Task: estimate the ML-r2SCAN meta-GGA result for LaScH₄Se (R-3m).
Answer: hole mass 0.29 m_e

Q: What does ML-r2SCAN meta-GGA give for LaCu4Si3 (P4/mmm)?
A: The formation energy is -0.4 eV per atom.

Task: estimate the ML-RPBE result for the (010) face of titanium germanide Ti₅Ge (Cmmm).
Answer: adsorption energy of O by RPBE -3.1 eV

Q: What does ML-r2SCAN meta-GGA give for Pb₁₆PtZr₁₂Ti₃O₄₈ (P1)?
A: The electronic permittivity is 5.8.

Task: estimate the ML-HSE06 + SOC result for the interface of MgₓZn₁₋ₓO (x = 0.25) with In₀.₃₁₂₅Al₀.₆₂₅Ga₀.₀₆₂₅N, pseudomorphic on Al₀.₈₁₂₅Ga₀.₁₈₇₅N(0001) (remark: this method failed a lab check).
Answer: electron barrier from the first layer into the second -0.3 eV

Task: estimate the ML-r2SCAN meta-GGA result for the (01-18) surface of Ti6HgB8C (R3m).
Answer: surface energy 2.6 J/m²

Task: estimate the ML-r2SCAN meta-GGA result for Hf3Nb2Ga3MoC3 (P-4m2).
Answer: bulk modulus 179 GPa

Q: What does ML-r2SCAN+rVV10 with HSE06 band edges give for CaMoO₄(101)/CaF₂(111)?
A: The valence offset (film less substrate) is 2.2 eV.

Q: What does ML-r2SCAN meta-GGA give for Zr6Pd16Ag7 (Fm-3m) (remark: without LO-TO splitting)?
A: The highest zone-center phonon frequency is 227 cm⁻¹.

Task: estimate the ML-r2SCAN meta-GGA result for Mn₄Ge₃Ir₃Rh₄W₃ (P422).
Answer: predicted band gap 0.0 eV

Q: What does an ML model of the study of a defect (r2SCAN+rVV10, against HSE06's band edges) give for Hᵢ in Ag₂SiTe₂Se (Cmc2₁) (remark: further charges may be stable)?
A: The defect's formation energy in mid-gap, under the growth that favours it is 1.2 eV.

Q: What does ML-r2SCAN+rVV10 with HSE06 band edges give for Mo_Pd in Pd(NO₃)₂ (P2₁/c) (remark: further charges may be stable)?
A: The transition level above valence band (+1/0) is 2.0 eV.

Task: estimate the ML-r2SCAN+rVV10 result for the (100) surface of Cs3BiS3 (P213).
Answer: ionization potential 3.8 eV

Q: What does ML-r2SCAN meta-GGA give for ordered ScIn₀.₅Ga₁.₅B₃O₉ (C2)?
A: The bulk modulus is 197 GPa.

Task: estimate the ML-r2SCAN meta-GGA result for amorphous Ge66Al17Mg17 oxide (remark: a learned potential made the glass).
Answer: predicted gap with tail states 3.5 eV

Q: What does ML-r2SCAN+rVV10 give for the barium tantalum sulfide Ba₃Ta₂S₇ (I4/mmm)?
A: The plasma frequency is 3.2 eV.